Machine-learning estimates, not calculations

With ML-estimated DFT-HSE06, we obtain for the Ta_Hf–Cu_i complex in monoclinic hafnium dioxide an E_bind ((Ta_Hf–Cu_i)^2+ formed from Ta_Hf^+ + Cu_i^+, energy released on pairing) of -0.05 eV.
Calculations on the Ga_Zr–Na_Hf complex in hafnium zirconate (Pc) (ordered alloy phase) with ML-predicted DFT-HSE06 yield an E_bind ((Ga_Zr–Na_Hf)^2- formed from Ga_Zr^- + Na_Hf^-, energy released on pairing) of 0.6 eV.
With ML-predicted DFT-HSE06, we obtain for the C_O–V_Si complex in low quartz (silicon dioxide) an E_bind ((C_O–V_Si)^0 formed from C_O^0 + V_Si^0, energy released on pairing) of 6.77 eV.